## trigonal Ta3SbBr6Hg (space group P3m1, trigonal)
ML-r2SCAN+rVV10 shifted to the HSE06 gap results
threshold energy for direct absorption of 10 per micrometer: 1.62 eV

## tetragonal K2BaTa2O7 (space group I4/mmm, tetragonal)
ML-r2SCAN shifted to the HSE06 gap results
threshold energy for direct absorption of 10 per micrometer: 5.23 eV

## Ag2MgF8 (space group P21/c)
ML-r2SCAN shifted to the HSE06 gap results
threshold energy for direct absorption of 10 per micrometer: 3.86 eV

## C12H24Br2N6In3Zn (space group R3)
ML-r2SCAN+rVV10 shifted to the HSE06 gap results
threshold energy for direct absorption of 10 per micrometer: 4.63 eV

## tetragonal Ag2SrSiS4 (space group I-42m, tetragonal)
ML-r2SCAN shifted to the HSE06 gap results
threshold energy for direct absorption of 10 per micrometer: 3.86 eV

## triclinic aluminum bromide (space group P-1, triclinic)
ML-r2SCAN+U+rVV10 shifted to the HSE06 gap results
threshold energy for direct absorption of 10 per micrometer: 5.91 eV

## monoclinic Zn20O19 (space group Pm, monoclinic)
ML-r2SCAN shifted to the HSE06 gap results
threshold energy for direct absorption of 10 per micrometer: 2.85 eV

## orthorhombic Li5YO4 (space group Pmmn, orthorhombic)
ML-r2SCAN shifted to the HSE06 gap results
threshold energy for direct absorption of 10 per micrometer: 6.83 eV